Neural-network predictions for possibly hypothetical materials:

ML-r²SCAN run on IrTa₄Ge (space group P4/mcc) finished: net magnetic moment μ = 0.000 μB per atom
ML-r²SCAN shifted to the HSE06 gap run on WAgY₆Ca₂O₁₈ (space group P1̄) finished: direct optical absorption coefficient α at λ = 589 nm = 6.1 per μm
ML-r²SCAN run on Sc2Ti3SnPt3 (space group P21/c) finished: T_Debye = 306 K
ML-r²SCAN+rVV10 and r²SCAN run on Sr₂SiTe₂S₂ (space group P2₁/m) finished: valence-band Fröhlich constant = 1.80